Source of all values: a machine-learned model estimating the named method's output, not calculations or measurements. Some random noise has been added.

The ML-estimated r²SCAN data give the interface segregation energy (referenced to the dopant inside the semiconductor, negative if the best interface site attracts it) for B at a site normally held by Si at the interface of Cu (fcc) on Si(111) (remark: an idealized interface) as -0.39 eV.
The ML-estimated r²SCAN result for the relaxed separation work (lower of the values for leaving the impurity on the film or on the substrate) of a film of Nb(110) on Ti-terminated Ti2AlN(0001) (211 MAX structure) with B at 13.1 atoms per nm² at the interface (remark: not checked against measurements) is about 5.7 J/m².
In the case of the Na_Al–Cr_i pair in θ-aluminum oxide, the binding energy of the complex for neutral defects (positive means attraction) from ML-estimated HSE is about 7.7 eV.
The ML-estimated r2SCAN+rVV10 value of the relaxed separation work (lower of the values for leaving the impurity on the film or on the substrate) for the Ta(110)/MoSi-terminated Mo3Si(001) (A15 structure) junction incorporating Cl at a coverage of 0.75 ML (remark: this method has passed no lab check, and failed one on pairs that react) is 0.5 J/m².
We consider the Na(110)/ZrO2(101) (tetragonal zirconia structure) junction incorporating 4.4 atoms of C per square nanometre (remark: not checked against measurements), for which the ML-estimated r²SCAN interfacial work of separation (both surfaces relaxed, impurity retained by the one that binds it more strongly) is 0.2 J/m².
Using ML-estimated HSE, we find that the binding energy (neutral defects, energy released on pairing) for the Ga-Hf pair (Ga_Cd–Hf_i) in CdTe is 0.8 eV.
ML-estimated HSE | the v(Si)–Zn(Si) complex in sinoite (Si2N2O) | binding energy E_b (isolated defects minus complex) for neutral defects | 2.7 eV
For a system consisting of the Ni(001)-on-PtCoO2(01-12) (delafossite structure) interface carrying 3.6 atoms of S per square nanometre (remark: this method has passed no lab check, and failed one on pairs that react), the ML-estimated r2SCAN+rVV10 relaxed work of separation (cost per unit area of detaching the film, with the impurity on the more favourable face) is 1.77 J/m².
Result for a layer of Pt(111) on a substrate of SiO2(001) (α-cristobalite structure) with 0.50 ML of C sandwiched between them (remark: not checked against measurements), ML-estimated r²SCAN level, relaxed work of adhesion: about 1.80 J/m².
As for the Au interstitial at the buried interface of Ru-covered Si(110) (remark: an idealized interface), the energy of segregation (dopant at the optimal interface site minus dopant in the semiconductor) with ML-estimated r²SCAN comes out at -2.0 eV.
The binding energy Eb (neutral defects, positive = bound) obtained with ML-estimated HSE for the Ni-C pair (Ni_i–C_i) in C (Fd-3m) is about 5.15 eV.
In ML-estimated r²SCAN, the segregation energy (minimum dopant energy over interface sites minus its energy within the semiconductor) associated with interstitial Ag at the interface that SiGe(001) forms with Tm (remark: an idealized interface) is -2.46 eV.
Property: interfacial segregation energy; system: Te on a host lattice site where PtGe meets Si(111) (remark: an idealized interface); ML-estimated r²SCAN value: -1.3 eV.
